crystal; theory; remark; W_sep [J/m2]
Ru(0001) [P6_3/mmc]/Ga2Se3(010) [Cc]; ML-r²SCAN+rVV10; this method failed a lab check; 1.96
Pm-3n V3Ge(100) on P63/mmc Tb(10-11); ML-r²SCAN+rVV10; this method failed a lab check; 3.07
CaS(100) [Fm-3m]/TaC(100) [Fm-3m]; ML-r²SCAN+rVV10; this method failed a lab check; 0.74
P63/mcm Zr5Al3C(0001) on Fm-3m TiN(100); ML-r²SCAN+rVV10; this method failed a lab check; 2.27